{"compound": "tetragonal LaIrZnNi2", "space_group": "P4/nmm, #129", "method": "ML-r2SCAN", "resistivity–mean free path product (ρλ) [×10⁻¹⁶ Ω m²]": 21}
{"compound": "monoclinic ZnSc6Se3Te2", "space_group": "C2/m, #12", "method": "ML-r2SCAN", "αs (opaque sample) [%]": 55}
{"compound": "triclinic NbSe2ICl", "space_group": "P-1, #2", "method": "ML-r2SCAN+rVV10 shifted to the HSE06 gap", "birefringence at 589 nm": 0.4}
{"compound": "monoclinic Y8IrZr2", "space_group": "C2/m, #12", "method": "ML-r2SCAN", "E_coh [eV per atom]": 4.8}
{"compound": "Zr4Fe27Co2Ir3Pd3", "space_group": "P4/mmm", "method": "ML-r2SCAN", "Poisson's ratio σ": 0.32}
{"compound": "orthorhombic V2Rh3Ir3", "space_group": "Amm2, #38", "method": "ML-r2SCAN", "smallest principal plasma frequency [eV]": 4.5}
{"compound": "rhombohedral AsRhF6", "space_group": "R-3, #148", "method": "ML-r2SCAN shifted to the HSE06 gap", "refractive index n (λ = 589 nm)": 1.9}
{"compound": "LiTa2S6", "space_group": "C2/m", "method": "ML-r2SCAN+rVV10", "avg. Im ε_inter for λ from 800 to 2500 nm": 4}